Q: What does ML-r2SCAN give for KBiTi2O6 (space group R3)?
A: The m_n* parallel to the (001) plane is 2.3 m_e.

Q: What does ML-r²SCAN+U give for SrY2Fe2O7 (space group I4mm)?
A: The m_n* parallel to the (001) plane is 13 m_e.

Q: What does ML-r²SCAN+U give for Mn2HfPbO6 (space group R3)?
A: The m_n* parallel to the (001) plane is 0.8 m_e.

Task: estimate the ML-r²SCAN+rVV10 result for CsMnBr₂ (space group R3̄m).
Answer: m_n* parallel to the (001) plane 0.8 m_e

Q: What does ML-r2SCAN give for SrCaBi₄O₈ (space group R3m)?
A: The m_n* parallel to the (001) plane is 0.5 m_e.

Task: estimate the ML-r²SCAN+rVV10 result for Rb₆OI₄ (space group P6̄m2).
Answer: m_n* parallel to the (001) plane 0.4 m_e

Q: What does ML-r²SCAN+rVV10 give for MgScInBr6 (space group P312)?
A: The m_n* parallel to the (001) plane is 3 m_e.

Task: estimate the ML-r2SCAN result for K₄AcLaI₂O₁₂ (space group R3̄).
Answer: m_n* parallel to the (001) plane 0.7 m_e

Task: estimate the ML-r²SCAN+rVV10 result for SrCaPI (space group R3m).
Answer: m_n* parallel to the (001) plane 0.5 m_e

Task: estimate the ML-r2SCAN result for K₃Lu₂(NH₂)₉ (space group R3̄c).
Answer: m_n* parallel to the (001) plane 0.4 m_e

Task: estimate the ML-r²SCAN+U result for Mg₂ScMoO₆ (space group I4/mmm).
Answer: m_n* parallel to the (001) plane 1.4 m_e

Q: What does ML-r2SCAN give for BaV₂Se₆ (space group P3̄1m)?
A: The m_n* parallel to the (001) plane is 2.2 m_e.

Task: estimate the ML-r2SCAN result for RbBa2Mg2F9 (space group R3m).
Answer: m_n* parallel to the (001) plane 0.5 m_e

Q: What does ML-r²SCAN+U give for AcMo₃(PO₃)₄ (space group P3₂21)?
A: The m_n* parallel to the (001) plane is 3 m_e.

Task: estimate the ML-r2SCAN result for BaCa₂NiSi₂O₈ (space group P3̄m1).
Answer: m_n* parallel to the (001) plane 14 m_e

Q: What does ML-r²SCAN+rVV10 give for Ba₈As₅Br (space group I4̄)?
A: The m_n* parallel to the (001) plane is 0.8 m_e.